Estimates from a network trained on simulations for possibly hypothetical materials

InCa2LiTe6 in Fmm2 by ML-DFT-r2SCAN → incompressibility 28.6 GPa
La0.5Y0.5Al0.5In0.5O3/LaSc0.75Lu0.25O3 on Ca0.5Pb0.5SnO3(001) by an ML model of a dielectric-dependent hybrid + SOC (remark: this method failed a lab check) → valence band step from LaSc0.75Lu0.25O3 to La0.5Y0.5Al0.5In0.5O3 -0.35 eV
cubic KBr(100) covered by tetragonal AlGaAs2(100) [zincblende (110)] by ML-r²SCAN+rVV10 (remark: this method failed a lab check) → work of separation per unit area 0.20 J/m²
Cr2B3Rh6 in C2/c by ML-DFT-r2SCAN → incompressibility 224 GPa
fcc Ni(110) covered by orthorhombic HfSi2(010), coincidence cell 3 by ML-r²SCAN+rVV10 (remark: this method failed a lab check) → work of separation per unit area 4.78 J/m²
(211)-oriented Al2Mg2O5 surface in Ima2 by ML-DFT-r2SCAN → surface energy γ 1.67 J/m²
Mn12Pr2P7 in P4/mmm, P diffusion via vacancies, path: the easiest by ML-r²SCAN on a learned potential's paths → migration energy barrier 1.21 eV
Sn5Pr3 in Cmcm by ML-DFT-r2SCAN → plasma energy ħω_p 2.77 eV